Crystal & Space group & System & Theory & Remark & Result \\
\hline
Sn$_{8}$MoO$_{12}$(SO$_{4}$)$_{7}$ & C2, monoclinic & - & ML-r²SCAN+U & - & rigidity modulus 34.3 GPa \\
MgOs2 & P63/mmc & - & ML-r²SCAN & - & rigidity modulus 72 GPa \\
WC-type MoP(10$\bar{1}$0)/tetragonal YSi$_{2}$(001) & - & - & ML-r²SCAN+rVV10 & this method failed a lab check & separation work 2.05 J/m² \\
yttrium niobium carbide Y$_{6}$Nb$_{2}$C$_{7}$ & Pmm2, orthorhombic & (021) surface & ML-r²SCAN & - & surface energy γ 1.42 J/m² \\
Fd-3m MgIn2S4(100) on I41/a BaMoO4(001) & - & - & ML-r²SCAN+rVV10 & this method failed a lab check & separation work 0.66 J/m² \\
Y6Zn2S3 & C2/m & (11-1) surface & ML-r²SCAN & - & vacuum work function 2.98 eV \\
tantalum hafnium nitride Ta$_{6}$Hf$_{3}$N & R3, rhombohedral & neutral Ta vacancy defect, Ta-rich & ML-r²SCAN & - & E$_{f}$ 2.61 eV \\
CuPd(110) on top of B-terminated HfB$_{2}$(0001) (aluminium diboride structure) & - & - & ML-r²SCAN+rVV10 & this method failed a lab check & ideal work of separation (W$_{sep}$) 4.27 J/m² \\
H in Pt at 500 K & - & - & ML-r²SCAN & - & ΔG$_{seg}$ at grain boundaries -0.15 eV \\
W$_{4}$Mo$_{5}$ intermetallic & I4/mmm, tetragonal & (110) surface & an ML model of the study of adsorption in HSE06+D4 (starting from r²SCAN's structures) & - & ΔE$_{ads}$ of N (HSE06-D4) -2.21 eV \\
cadmium iron niobium sulfide Cd$_{2}$FeNbS$_{6}$ & R3, rhombohedral & - & ML-PBEsol+U & without LO-TO splitting & maximum zone-center phonon frequency (no LO-TO splitting) 356 cm^-1 \\
zirconium tantalum carbide Zr$_{5}$TaC$_{6}$ & C2/m, monoclinic & (312) surface & ML-r²SCAN & - & energy of adsorption of NH$_{3}$ (r²SCAN meta-GGA) -0.86 eV \\
cubic TaC(100) deposited on cubic antiperovskite Ca$_{3}$PN(110) & - & - & ML-r²SCAN+rVV10 with HSE06 band edges & this method failed a lab check & φ$_{Bn}$ 1.56 eV \\
amorphous Sb87Y13 oxide & - & - & ML-r²SCAN & a learned potential made the glass & dielectric constant κ (static) 15.2 \\
mercury cadmium sulfide HgCd$_{2}$S$_{3}$ & Cc, monoclinic & - & ML-r²SCAN+rVV10 & - & effective mass (holes) 0.92 m_e \\
rubidium sodium niobium selenide Rb$_{2}$NaNbSe$_{4}$ & P2$_{1}$/m, monoclinic & - & ML-r²SCAN+rVV10 & - & m$_{e}$* 1.53 m_e \\
a-AsSbTe (atomic ratio As:Sb:Te = 29:19:52) & - & - & ML-r²SCAN+D3 & a learned potential made the glass & formation energy per atom (ΔE$_{f}$) 0.07 eV/atom \\
Be$_{2}$SiTe$_{4}$(110) surface & I$\bar{4}$2m, tetragonal & - & ML-r²SCAN+rVV10 & - & surface energy γ 0.54 J/m² \\
scandium sulfide ScS$_{3}$ & P2$_{1}$/m, monoclinic & - & ML-HSE & - & predicted E$_{gap}$ 1.75 eV \\
a-La$_{30.8}$Zr$_{7.7}$O$_{61.5}$ & - & - & ML-r²SCAN+rVV10 & a learned potential made the glass & dens. 6.09 g cm⁻³ \\
MoIr$_{3}$ intermetallic & Pmmn, orthorhombic & (001) surface & ML-r²SCAN & - & surface energy γ 2.72 J/m² \\
Sb$_{8}$Se$_{9}$S$_{3}$ & P$\bar{1}$, triclinic & B in an interstitial position & an ML model of the study of a defect (r²SCAN+rVV10, against HSE06's band edges) & further charges may be stable & ΔH$_{f}$ of the defect at E$_{F}$ = E$_{VBM}$ + E$_{g}$/2 in its most favorable growth limit 1.12 eV \\
Zn$_{3}$InGa$_{2}$As$_{3}$Te$_{3}$ & Imm2, orthorhombic & carriers: holes & ML-HSE06 with spin-orbit coupling where it matters, averaged at 300 K, over all directions & - & average hole effective mass (HSE06) 0.320 m_e \\
VONa & Pmmn & - & ML-r²SCAN+U+rVV10 & without LO-TO splitting & maximum zone-center phonon frequency (no LO-TO splitting) 596 cm^-1 \\